Estimates for ideal, clean interfaces

We ran surrogate r2SCAN+rVV10 on Co(0001)/O-terminated PtCoO2(0001) (remark: this method has passed no lab check, and failed one on pairs that react) and found that its interfacial work of separation is 3.4 J m⁻².

We ran surrogate r2SCAN+rVV10 on Cmcm BaPd(010) on P2/c InNbO4(010) (remark: this method failed a lab check: work of separation) and found that its interfacial work of separation is 1.4 J m⁻².

We ran surrogate r2SCAN+rVV10 on the monoclinic ZnWO4(010)/tetragonal CuGaSe2(101) interface and found that its interfacial work of separation is 0.5 J m⁻².

We ran surrogate r2SCAN+rVV10 on the anti-PbCl2-type Cs2S(101)/orthorhombic TaVO5(100) interface and found that its interfacial work of separation is 0.7 J m⁻².

When the tetragonal Y2BiO2(001)/tetragonal CuBSe2(101) interface is calculated with surrogate r2SCAN+rVV10 (remark: this method failed a lab check: work of separation), the interfacial work of separation is 1.9 J m⁻².

When Ti(0001) on MoN(10−10) (δ-MoN structure) is calculated with surrogate r2SCAN+rVV10 (remark: this method has passed no lab check, and failed one on pairs that react), the interfacial work of separation is 5 J m⁻².

We ran surrogate r2SCAN+rVV10 on the cubic SrN2O6(100)/Ruddlesden-Popper Ca3Ti2O7(100) interface and found that its interfacial work of separation is 0.5 J m⁻².

When the hcp Os(10-10)/α-Al(110) interface is calculated with surrogate r2SCAN+rVV10, the interfacial work of separation is 4 J m⁻².

We ran surrogate r2SCAN+rVV10 on Zr(0001) on Nb2O5(111) (B-type pentoxide structure) (remark: this method failed a lab check: a work of adhesion's change between two substrates) and found that its interfacial work of separation is 3.6 J m⁻².

We ran surrogate r2SCAN+rVV10 on the α-Al(100)/orthorhombic BaSiN2(010) interface (remark: this method failed a lab check: work of separation) and found that its interfacial work of separation is 0.5 J m⁻².

When R-3m PtCoO2(11-20) on Fm-3m NdTe(100) is calculated with surrogate r2SCAN+rVV10, the interfacial work of separation is 2.6 J m⁻².

When the tetragonal Sn(101)/α-Ti2Se(100) interface is calculated with surrogate r2SCAN+rVV10, the interfacial work of separation is 2.4 J m⁻².

When the rhombohedral Pt3Te4(0001)/TiSi2(021) [Cmcm] interface is calculated with surrogate r2SCAN+rVV10, the interfacial work of separation is 0.8 J m⁻².

When the cubic MgPd(110)/hexagonal YB2(10-11) interface is calculated with surrogate r2SCAN+rVV10, the interfacial work of separation is 2.2 J m⁻².

When the face-centered cubic Ag(110)/scheelite-type SrZnF4(101) interface is calculated with surrogate r2SCAN+rVV10 (remark: this method failed a lab check: work of separation), the interfacial work of separation is 0.6 J m⁻².

We ran surrogate r2SCAN+rVV10 on the cubic ZrRu(111)/hexagonal NbSe2(0001) interface and found that its interfacial work of separation is 2.5 J m⁻².